Machine-learning estimates, not calculations

Within surrogate r²SCAN+rVV10, Li(110) on TaN(11−20) (ε-TaN structure) (remark: this method has passed no lab check, and failed one on pairs that react) is found to have a work of separation of 2.15 J/m2.

Within surrogate r²SCAN+rVV10, P6/mmm ScB2(0001) on Ccce AuSn4(010) is found to have a work of separation of 2.53 J/m2.

Within surrogate r²SCAN+rVV10, an orthorhombic ZrPtGe(101)/L12 ThRh₃(111) stack is found to have a work of separation of 3.64 J/m2.

a fcc Pd(110)/monoclinic LaTaO₄(100) stack was studied in surrogate r²SCAN+rVV10 (remark: this method failed a lab check: work of separation), where its work of separation equals 1.51 J/m2.

Within surrogate r²SCAN+rVV10, a trigonal Sb₂Te(0001)/C15 ZrW₂(110) stack is found to have a work of separation of 2.89 J/m2.

Within surrogate r²SCAN+rVV10, a trigonal Ag₂F(101̄0)/rutile IrO₂(101) stack is found to have a work of separation of 1.43 J/m2.

C2/m Nb2Se(001) on P6/mmm YbSi2(11-21) was studied in surrogate r²SCAN+rVV10, where its work of separation equals 1.16 J/m2.

Within surrogate r²SCAN+rVV10, P63/mmc SrIn2P2(10-10) on Pm-3m CsBr(110) is found to have a work of separation of 0.31 J/m2.